Ba8Zr4Ag4O15 (Cmcm) by ML-r²SCAN => predicted E_gap 0.00 eV
hafnium oxide (P21/c), point defect F_i by an ML model of the study of a defect (r2SCAN, against HSE06's band edges) (remark: further charges may be stable) => defect formation enthalpy at mid-gap EF under the growth conditions most favourable to the defect 0.99 eV
hafnium (P63/mmc), dilute Se solute by ML-r²SCAN => solution enthalpy referenced to the pure solute element -0.31 eV
TiSi2 (010) [Cmcm]/α-CdP2 (100) junction by ML-r2SCAN+rVV10 (remark: this method failed a lab check) => ideal work of separation (W_sep) 1.51 J/m2
CaYRh4Ge4 (P4/mmm), (111) slab by ML-r²SCAN => WF 4.20 eV
Sr2Ti7 (R-3m), (01-12) slab by ML-r²SCAN => γ_surf 0.93 J/m2
Ti2Zn4NiGe2P10 (I-4), point defect Va_P by ML-HSE06 (remark: further charges may be stable) => (+1/0) defect level above the top of the valence band 0.51 eV
Mg2Y2O5 (C2/m), (001) slab, from the bulk band edges by ML-r²SCAN => E_vac − E_VBM 5.78 eV
YBO3 (P-1) by ML-r²SCAN => valence-band hole effective mass 2.91 mₑ
SnSe2 monolayer on an Au (110) electrode by ML-r2SCAN+rVV10 with HSE06 band edges (remark: this method failed a lab check) => φBn 0.03 eV
melt-quenched amorphous Se76Te16Zn8 by ML-r2SCAN+rVV10 (remark: a learned potential made the glass) => formation energy relative to the pure elements 0.00 eV atom⁻¹
melt-quenched amorphous C70B21N9 (ρ = 2.944 g/cm³) by ML-r2SCAN+rVV10 (remark: a learned potential made the glass) => formation energy relative to the pure elements 0.38 eV atom⁻¹